Q: What does ML-DFT-r2SCAN give for VBaAs2O8 (space group P21/c, no. 14)?
A: The average ħω_LO is 40.3 meV.

Q: What does ML-DFT-r2SCAN give for double perovskite LuSr2SbO6 (space group P21/c, no. 14)?
A: The average ħω_LO is 61.2 meV.